Read every value below as a machine-learned estimate of what the stated method would give, not as a calculation or measurement. Some random noise has been added.

Here the interfacial dopant segregation energy for a substitutional C atom sitting between the Hf2Cu film and the Si(001) surface (remark: an idealized interface) is given by surrogate r2SCAN as -0.43 eV.
Within the surrogate r2SCAN approximation, the segregation energy per dopant atom for an interstitial Cu atom at the interface between IrGe and Si(111) (remark: an idealized interface) takes the value about -1.5 eV.
Surrogate r2SCAN puts the best-site segregation energy (interface minus semiconductor interior) for the Pd5In3/Si(111) interface with Ti at an interstitial site (remark: an idealized interface) at -1.3 eV.
For a system consisting of As substituting for Si located at the Si(110)/PtAl2 (relaxed from COD 9009032) boundary (remark: an idealized interface), the surrogate r2SCAN segregation energy (final minus initial energy as the dopant leaves the semiconductor interior for the best interface site) is about -1.2 eV.
Method: surrogate r2SCAN; property: segregation energy (final minus initial energy as the dopant leaves the semiconductor interior for the best interface site); structure: Cr at an interstitial site at the Er3Si5/Ge(110) interface (remark: an idealized interface); value: about -2.9 eV.
For Sn substituting for Ge at the interface that Ge(001) forms with amorphous TiZrO4 (remark: an idealized interface; a learned potential made the glass), the segregation energy (best interface site versus semiconductor bulk, negative values favour pile-up) at the surrogate r2SCAN level of theory is -0.5 eV.
Q: What is the surrogate r2SCAN segregation energy (negative when the best interface site is more stable than a site inside the semiconductor) for Fe at an interstitial site located at the Si(001)/LaCu2 boundary (remark: an idealized interface)? A: about -1.91 eV.
Within the surrogate r2SCAN approximation, the segregation energy (minimum dopant energy over interface sites minus its energy within the semiconductor) for the IrGa/SiGe(110) interface with substitutional P on the Si site (remark: an idealized interface) takes the value -0.94 eV.
Modelling the Fe_i defect at the boundary between SiGe(001) and a film of Eu (remark: an idealized interface) with surrogate r2SCAN, one finds that the bulk-to-interface transfer energy (dopant energy at the best interface site minus that in the semiconductor) is -2.7 eV.
Applied to the P_Si substitutional defect at the V3Si/SiGe(001) interface (remark: an idealized interface), surrogate r2SCAN gives the interfacial dopant segregation energy as -2.0 eV.
For a single Au interstitial where amorphous Nb2O5 meets Si(001) (remark: an idealized interface; a learned potential made the glass), we find the surrogate r2SCAN segregation energy (dopant energy at the best interface site minus that inside the semiconductor) to be -2.9 eV.
The short answer is that the surrogate r2SCAN segregation energy (best interface site versus semiconductor bulk, negative values favour pile-up) for an extra Pd atom between lattice sites placed at the Ni3Ge-on-Si(111) interface (remark: an idealized interface) is -1.41 eV.
Next is Fe at an interstitial site at the buried interface of Ni5Ga3-covered Si(111) (remark: an idealized interface), where surrogate r2SCAN puts the segregation energy (minimum dopant energy over interface sites minus its energy within the semiconductor) at -1.6 eV.
In surrogate r2SCAN, the solute segregation energy (energy with the dopant at its preferred interface site less that with it in the semiconductor) associated with Zr at an interstitial site at the boundary between Ge(001) and a film of HfSi2 (remark: an idealized interface) is -3.12 eV.
